These calculated values have been blurred a little, so none is exact

hafnium silicate (HfSiO$_{4}$) (I4$_{1}$/amd), hafnium vacancy adjacent to a fluorine dopant on an oxygen site | approximate HSE06 hybrid DFT (remark: the host may rearrange around F_O–v_Hf(+2); a lower state of F_O–v_Hf(+2) may be missing; the host may rearrange around v_Hf(+1)) | binding energy E$_{b}$ for $\mathrm{F_{O}}^{•}$ + $\mathrm{V_{Hf}}^{•}$ ⇌ ($\mathrm{F_{O}}$-$\mathrm{V_{Hf}}$)$^{••}$ (isolated defects minus complex) 1.1 eV
diamond cubic silicon, hydrogen at an interstitial site adjacent to a substitutional zinc dopant | approximate HSE06 hybrid DFT | binding energy E$_{b}$ for neutral pair from neutral constituents (isolated defects minus complex) 1.87 eV